ML-r2SCAN+rVV10 with HSE06 band edges gives a substitutional I impurity at the Se site in GaSe (gallium(II) selenide) (space group C2/m) (remark: further charges may be stable) an ε(0/1+) − Ev of 1.59 eV.
ML-HSE06 gives a substitutional Al impurity at the Ga site in Ga7InN8 (space group Cm) (remark: further charges may be stable) an ε(0/1+) − Ev of 0.01 eV.
ML-HSE06 predicts that a substitutional In impurity at the Cd site in ZnCd3Se4 (space group P-43m) (remark: further charges may be stable) has an ε(0/1+) − Ev of 1.70 eV.
ML-r2SCAN with HSE06 band edges gives a missing As atom in Sr3Ge2As4 (space group P21/c) (remark: further charges may be stable) an ε(0/1+) − Ev of 1.27 eV.
ML-r2SCAN with HSE06 band edges gives H on O's site in RbCr2RhO8 (space group C2/m) (remark: further charges may be stable) an ε(0/1+) − Ev of 1.21 eV.
ML-HSE06 gives interstitial Zr in Ga2ZrO5 (space group Pnma) (remark: further charges may be stable) an ε(0/1+) − Ev of 4.47 eV.
ML-r2SCAN+rVV10 with HSE06 band edges predicts that a substitutional Cr impurity at the Sb site in cubic potassium cesium antimonide (remark: further charges may be stable) has an ε(0/1+) − Ev of 0.61 eV.
ML-r2SCAN with HSE06 band edges predicts that Sr on Rb's site in RbHfF5 (space group Cmce) (remark: further charges may be stable) has an ε(0/1+) − Ev of 7.83 eV.
ML-DD-RSH-CAM predicts that a substitutional C impurity at the Sn site in Sn2PtRuTa2 (space group I-42d) (remark: further charges may be stable) has an ε(0/1+) − Ev of 0.37 eV.
ML-r2SCAN with HSE06 band edges gives Li on the W site in W5Li7O16 (space group P-1) (remark: further charges may be stable) an ε(0/1+) − Ev of 0.72 eV.
ML-r2SCAN+rVV10 with HSE06 band edges gives a substitutional Sn impurity at the In site in HfInCuSe2S (space group Cmcm) (remark: further charges may be stable) an ε(0/1+) − Ev of 0.99 eV.
ML-HSE06 gives a H interstitial in TaRhSr2O6 (space group I4/m) (remark: further charges may be stable) an ε(0/1+) − Ev of 2.42 eV.
ML-r2SCAN with HSE06 band edges predicts that Al on Cu's site in Cu2SiS3 (space group Cmc21) (remark: further charges may be stable) has an ε(0/1+) − Ev of 1.31 eV.
ML-r2SCAN with HSE06 band edges predicts that Li on Zn's site in ZnO (space group F-43m) (remark: further charges may be stable) has an ε(0/1+) − Ev of 0.03 eV.
ML-r2SCAN+rVV10 with HSE06 band edges gives Rb on Zr's site in CsRbZrTe3 (space group Pbcm) (remark: further charges may be stable) an ε(0/1+) − Ev of 0.23 eV.
ML-r2SCAN with HSE06 band edges gives a substitutional Ca impurity at the Zn site in ZnSnO3 (zinc tin trioxide) (space group R3c) (remark: further charges may be stable) an ε(0/1+) − Ev of 0.49 eV.
ML-DD-RSH-CAM predicts that a missing As atom in AlGa7As8 (space group F-43m) (remark: further charges may be stable) has an ε(0/1+) − Ev of 1.06 eV.
ML-r2SCAN+rVV10 with HSE06 band edges gives a missing Sb atom in Ba5Sb4 (space group Cmce) (remark: further charges may be stable) an ε(0/1+) − Ev of 0.57 eV.
ML-r2SCAN with HSE06 band edges predicts that a substitutional vanadium impurity at the Ge site in Ba3GeO5 (space group I4/mcm) (remark: further charges may be stable) has an ε(0/1+) − Ev of 2.95 eV.
ML-r2SCAN with HSE06 band edges gives a substitutional Si impurity at the Ga site in AlGa3O6 (space group P-1) (remark: further charges may be stable) an ε(0/1+) − Ev of 4.65 eV.
ML-HSE06 gives the Se self-interstitial in Mg2TeSe (space group I-42d) (remark: further charges may be stable) an ε(0/1+) − Ev of 0.54 eV.
ML-DD-RSH-CAM predicts that a substitutional F impurity at the O site in C20H14O2 (space group P-1) (remark: further charges may be stable) has an ε(0/1+) − Ev of 1.84 eV.
ML-HSE06 predicts that S on the Hg site in Au2HgS2 (space group C2/m) (remark: further charges may be stable) has an ε(0/1+) − Ev of 0.33 eV.
ML-DD-RSH-CAM gives a substitutional Te impurity at the As site in SrBa2As4 (space group Fdd2) (remark: further charges may be stable) an ε(0/1+) − Ev of 0.62 eV.
ML-r2SCAN with HSE06 band edges predicts that a H interstitial in RhSbSe (space group P213) (remark: further charges may be stable) has an ε(0/1+) − Ev of 1.12 eV.
ML-r2SCAN+rVV10 with HSE06 band edges predicts that a substitutional Sn impurity at the In site in In2Se2S (space group I41md) (remark: further charges may be stable) has an ε(0/1+) − Ev of 1.57 eV.
ML-r2SCAN with HSE06 band edges gives a substitutional Si impurity at the Ga site in chalcopyrite AlGaN2 (remark: further charges may be stable) an ε(0/1+) − Ev of 4.23 eV.
ML-HSE06 gives the Au self-interstitial in Au3Co4S7 (space group C2) (remark: further charges may be stable) an ε(0/1+) − Ev of 1.19 eV.
ML-DD-RSH-CAM predicts that a substitutional La impurity at the Ba site in SrBa5O6 (space group C2/m) (remark: further charges may be stable) has an ε(0/1+) − Ev of 4.77 eV.
ML-r2SCAN with HSE06 band edges predicts that a substitutional Mg impurity at the Al site in RhSn3Al3O10 (space group Pmmm) (remark: further charges may be stable) has an ε(0/1+) − Ev of 0.25 eV.
ML-r2SCAN with HSE06 band edges predicts that a substitutional Nb impurity at the Ti site in TiSrSiO5 (space group C2/c) (remark: further charges may be stable) has an ε(0/1+) − Ev of 3.74 eV.
ML-HSE06 gives a substitutional Dy impurity at the La site in Bi4Cu3La3 (space group I-43d) (remark: further charges may be stable; 4f levels left out) an ε(0/1+) − Ev of 0.01 eV.